Surrogate-model predictions

crystal  theory  remark  W_sep [J/m²]
cubic NdTe (100) on a tetragonal BaCu₂O₂ (001) substrate  ML-r2SCAN+rVV10  this method failed a lab check: work of separation  1.4
trigonal Ni₂In₃ (0001) on a trigonal ZrSe₂ (0001) substrate  ML-r2SCAN+rVV10  this method failed a lab check: work of separation  0.62
cubic TbZn (111) on a tetragonal Ni₃P (110) substrate  ML-r2SCAN+rVV10  -  2.98
orthorhombic RuB₂ (001) on a hexagonal Ru₇B₃ (101̄0) substrate  ML-r2SCAN+rVV10  -  5.03
orthorhombic GdAlO₃ (100) on a cubic MgSc₂S₄ (110) substrate  ML-r2SCAN+rVV10  -  1.21
hexagonal WSe₂ (0001) on a cubic RbCl (100) substrate  ML-r2SCAN+rVV10  -  0.23
cubic TiRu (100) on a cubic Ac (111) substrate  ML-r2SCAN+rVV10  -  3.39
cubic V (100) on a hexagonal MoS₂ (0001) substrate  ML-r2SCAN+rVV10  this method failed a lab check: work of separation  2.35
cubic CoO (100) on a tetragonal Bi₂O₂Te (112) substrate  ML-r2SCAN+rVV10  -  0.66
orthorhombic FeB (210) on a cubic Ge (100) substrate  ML-r2SCAN+rVV10  this method failed a lab check: work of separation  2.25
cubic Pd (100) on an orthorhombic Zr₃AlN (010) substrate  ML-r2SCAN+rVV10  -  5.28
tetragonal Zr₂Si (101) on a cubic VIr₃ (100) substrate  ML-r2SCAN+rVV10  -  4.99
Ca-terminated CaZrO₃ (010) covered by La (111)  ML-r2SCAN+rVV10  this method failed a lab check: a work of adhesion's change between two substrates  1.29
P6/mmm NdGa2(10-12) on P4/nmm LaOF(100)  ML-r2SCAN+rVV10  this method failed a lab check: work of separation  1.34
R-3m PtTe(0001) on Pm-3m SrTl(100)  ML-r2SCAN+rVV10  -  1.6
Fm-3m NiSi2(110) on P6/mmm YSi2(11-20)  ML-r2SCAN+rVV10  -  1.45